Compound	Symmetry	Case	Theory	Remark	Result
Na₄Sb₃NbO₁₂	R3	Hᵢ	ML-DFT-HSE06	further charges may be stable	transition level above valence band (0/-1) 4.2 eV
Tb2CaGe2H	Ibam	-	ML-DFT-r2SCAN	-	phonon-limited resistivity at 300 K 93 μΩ cm
amorphous Y0.6Si0.4O1.7 on monolayer WSe2	-	-	ML-r²SCAN with hybrid band edges	a learned potential made the glass; this method failed a lab check	electron barrier 2.3 eV
P63mc ZnO(0001)A on P212121 BeO2H2(001)	-	-	ML-r²SCAN+rVV10	this method failed a lab check	work of separation 1.6 J/m²
Be₂GeO₄	Cmc2₁	F_O	ML-DFT-HSE06	further charges may be stable	transition level above valence band (+1/0) 4.7 eV
glassy H-B-N-Si (18 at.% B, 18 at.% N and 16 at.% Si, balance H, mass density 2.001 g cm⁻³)	-	-	ML-DFT-r2SCAN	a learned potential made the glass	static dielectric constant 6.7
RhPd	Pmma	(001) facet	an ML model of the study of adsorption in HSE06+D4 (starting from r²SCAN's structures)	-	adsorption energy of CO by HSE06+D4 -2.1 eV
glassy Ga₀.₀₈Si₀.₁₂Sb₀.₄₂Te₀.₃₈	-	-	ML-r²SCAN with HSE06's shift	a learned potential made the glass; this method failed a lab check	predicted Tauc gap 0.5 eV
FeSe₂(010) (Pnnm)/CuSiSe₂(110) (I-42d) heterointerface	-	-	ML-r²SCAN+rVV10 with HSE06 band edges	-	valence offset (film less substrate) 0.1 eV
SrAu7Al5	Cmce	-	ML-DFT-r2SCAN	-	plasma frequency 4.1 eV
SrLaAuTe3	Cmcm	(101) surface	ML-r²SCAN+rVV10	-	surface energy 0.5 J/m²
1L ZrS₂/Ag(111)	-	-	ML-r²SCAN+rVV10 with HSE06 band edges	this method failed a lab check	electron barrier 0.3 eV
Fe₃CP	Cmcm	-	ML-DFT-r2SCAN	-	formation energy 0.0 eV per atom
Al₇BN₈	Cm	Clᵢ	an ML model of the study of a defect (r²SCAN, against HSE06's band edges)	further charges may be stable	defect's formation energy in mid-gap, under the growth that favours it 5.9 eV
melt-quenched amorphous Co₀.₆₆Nb₀.₂₁La₀.₁₃	-	-	ML-DFT-r2SCAN	a learned potential made the glass	density 8.2 g/cm³
junction between AlSb₀.₃₁₂₅As₀.₆₈₇₅ and Ge₀.₄₀₆₂₅Si₀.₅₉₃₇₅, pseudomorphic on Si₀.₅Ge₀.₅(001)	-	-	ML-HSE06 + SOC	this method failed a lab check	hole barrier from the first layer into the second 0.0 eV